ML estimates for known or invented materials (not simulated directly):

ML-r²SCAN on a learned potential's paths gives B hopping between interstitial positions in BBiNi (space group P-1, triclinic) (path: the easiest) a migration barrier E$_{m}$ of 0.81 eV. ML-r²SCAN on a learned potential's paths predicts that Cd migration by the interstitial mechanism in Cd2In2S5 (space group C2/c) (charge: 2, path: the easiest) has a migration barrier E$_{m}$ of 0.60 eV. ML-r²SCAN on a learned potential's paths gives migration of the Ca vacancy in CaRhZn$_{3}$ (space group P4/nmm, tetragonal) (path: the easiest) a migration barrier E$_{m}$ of 1.11 eV. ML-r²SCAN+rVV10 on a learned potential's paths predicts that migration of the Mg vacancy in magnesium monoxide (space group F-43m, cubic) (ion charge: 2, path: the easiest) has a migration barrier E$_{m}$ of 1.25 eV. ML-r²SCAN on a learned potential's paths predicts that Ge hopping between interstitial positions in Ge$_{6}$Sn$_{6}$Th$_{5}$Y$_{5}$ (space group C222$_{1}$, orthorhombic) (path: the easiest) has a migration barrier E$_{m}$ of 0.59 eV. ML-HSE06 on a learned potential's paths gives Na hopping between interstitial positions in KMo$_{3}$NaO$_{10}$ (space group Pnma, orthorhombic) (ion charge: 1, path: the easiest) a migration barrier E$_{m}$ of 0.46 eV. ML-HSE06 on a learned potential's paths predicts that La migration by the interstitial mechanism in LaNbO4 (space group P-3m1) (charge: 3, path: the easiest) has a migration barrier E$_{m}$ of 1.08 eV. ML-r²SCAN on a learned potential's paths predicts that migration of the Cu vacancy in AlCuSeTe (space group Cc, monoclinic) (ion charge: 1, path: the easiest) has a migration barrier E$_{m}$ of 0.74 eV. ML-r²SCAN+rVV10 on a learned potential's paths predicts that Br hopping between interstitial positions in BrOTm (space group P4/nmm, tetragonal) (path: the easiest) has a migration barrier E$_{m}$ of 0.09 eV. ML-r²SCAN on a learned potential's paths predicts that Se hopping between interstitial positions in calcium selenite (space group R3c, rhombohedral) (ion charge: 1, path: the easiest) has a migration barrier E$_{m}$ of 0.35 eV. ML-r²SCAN on a learned potential's paths predicts that In migration by the vacancy mechanism in InPO4 (space group Cmcm) (charge: 3, path: the easiest) has a migration barrier E$_{m}$ of 1.82 eV. ML-r²SCAN on a learned potential's paths gives migration of the O vacancy in Ba$_{2}$MoO$_{6}$Zn (space group Fm-3m, cubic) (ion charge: -2, path: the easiest) a migration barrier E$_{m}$ of 0.98 eV.